# ML estimates for known or invented materials (not simulated directly)

We ran ML-HSE06 with spin–orbit coupling on In0.625Al0.375As0.0625P0.9375/Al0.5Ga0.5As0.375Sb0.625 on InAs0.625P0.375(110) (remark: this method failed a lab check) and found that its conduction-band offset (Al0.5Ga0.5As0.375Sb0.625 minus In0.625Al0.375As0.0625P0.9375) is 0.47 eV.
When the Sb(01-12)–single-layer BiOI interface is calculated with ML-r2SCAN+rVV10, the unrelaxed interfacial cleavage energy is 0.27 J m⁻².